# Machine-learning estimates for real and hypothetical materials (not calculations)

BeSe (P3)
functional: ML-hybrid DFT (HSE06)
estimated energy gap: 3.83 eV

CePaN2Se (I4mm), (114) surface
functional: ML-RPBE
RPBE adsorption energy of O: -1.05 eV

amorphous SiO2/HfO2 gate stack with 75% Ga–25% In oxide dipole layer
functional: ML-DFT (r2SCAN)
remark: a learned potential made the glass; this method failed a lab check; the HfO2 is largely crystalline
shift in threshold voltage: 0.047 V

1L MoS2 supported on ZrC(100)
functional: ML-r2SCAN+rVV10
work of separation without relaxation: 0.58 J m⁻²

CaCo3Pt4O12 (R3, no. 146)
functional: ML-r2SCAN+U
remark: without LO-TO splitting
ω_max(Γ): 662 cm⁻¹

HgCd2SeS2 (P3m1), neutral Cd vacancy, Cd-rich
functional: ML-r2SCAN+rVV10
defect formation energy: 3.24 eV

Ca12Al2Ir5W5 (I4/mmm, no. 139)
functional: ML-DFT (r2SCAN)
Drude plasma frequency: 2.11 eV

Mn3Fe3Ge4 (I-4m2, no. 119)
functional: ML-DFT (r2SCAN)
Drude plasma frequency: 2.89 eV

Y8P3NSe3 (R-3m)
functional: ML-DFT (r2SCAN)
shear modulus: 54 GPa

Al0.625Ga0.375P/Al0.4375Ga0.5625As0.5P0.5 on Ge(001)
functional: ML-HSE06+SOC
remark: this method failed a lab check
CBM of the second layer relative to the first layer: 0.30 eV

Bi6HfO8(VO4)2 (C2, no. 5), Zn at an interstitial site (Zn_{i}), under the most favorable growth conditions for the defect
functional: ML-r2SCAN with HSE06 band edges
remark: further charges may be stable
formation energy with the Fermi level at midgap: 0.94 eV

olivine-type Mg2SiSe4, Si interstitial (Si_{i}), under the most favorable growth conditions for the defect
functional: ML-r2SCAN+rVV10 with HSE06 band edges
remark: further charges may be stable
formation energy with the Fermi level at midgap: 3.21 eV